At the ML-r2SCAN+U level, monoclinic K2Fe2O3 in No. 14 shows a predicted E_gap of 1.7 eV.